Machine-learning estimates for known or invented materials

Be(SH)₂ in Fdd2 by ML-HSE06 → estimated bandgap 4.77 eV
Hf2Si2As2O11 in Pbcm by ML-evGW0 → estimated bandgap 7.17 eV
In₅As₂PS₃ in Pmm2 by ML-HSEsol → estimated bandgap 1.25 eV
calcium tin zinc telluride (CaSn₂ZnTe₄) in I-4 by ML-HSE06+D3 → estimated bandgap 1.22 eV
Ba₆Ta₃BiSe₃S₆ in P2₁2₁2₁ by ML-HSE06 → estimated bandgap 1.04 eV
KC₂N₇O₆ in P1 by ML-HSE06 → estimated bandgap 3.56 eV
Ca2InAsN4 in Pmn21 by ML-G0W0 with spin-orbit coupling → estimated bandgap 2.43 eV
Cs₂TaO₂Cl₄ in I4/mmm by ML-HSE06 → estimated bandgap 3.39 eV
Li2MgZn3F12 in R-3m by ML-HSE06 → estimated bandgap 0.00 eV
CdSe6F4N2H2 in P21/c by ML-HSE06 → estimated bandgap 2.81 eV
KAl3SnP4 in P63mc by ML-HSE06 → estimated bandgap 1.51 eV
palladium titanium oxide (Pd₂TiO₆) in P4₂/nmc by ML-DD-r2SCANH with spin-orbit coupling → estimated bandgap 1.25 eV